Estimates, from a fitted model

For each compound: ML-estimated lattice thermal conductivity κ_L [W/(m K)]; ML-estimated energy of formation [eV/atom]; ML-estimated T_m [K]
CaRbBr$_3$: 0.77, -2.29, 970
Au$_2$GaZn$_3$: 1.6, -0.22, 783
FeSi3: 9, -0.24, 1376
YbLuSn: 3.6, -0.73, 1800
AlLa$_3$Se$_6$: 1.1, -1.99, 1628
RuGe$_{0.7}$Sb$_2$Te$_{0.3}$: 2.1, -0.27, 1253
EuCd$_2$Sb$_{1.9}$Bi$_{0.1}$: 1.2, -0.58, 1119
Bi$_2$Te$_5$RuRh$_6$: 2.0, -0.32, 1216
Nb0.86Co0.78Ir0.22Sb: 3.6, -0.40, 1640
P$_2$RuS: 22, -0.58, 1479
Pr0.18La0.72Fe4Sb12: 1.3, -0.22, 1223
SrNa2ZrSe4: 1.6, -1.68, 1404
orthorhombic SiZrP (space group Pnma): 14, -1.04, 1882
SnBi$_3$NaTe$_7$: 0.50, -0.32, 847
Ca$_2$ZnP$_2$: 2.9, -1.08, 1596
Zn$_{0.95}$Hg$_{0.05}$Ga$_2$S$_4$: 7.6, -0.95, 1450